Estimated by a model fitted to DFT

| Compound | Case | Functional | Remark | E(+2/0) − E_VBM [eV] |
|---|---|---|---|---|
| wurtzite BeO | first-neighbour pair formed by Ge at a site normally held by Be and the O monovacancy | ML-HSE06 | shallow levels aren't counted | 5.44 |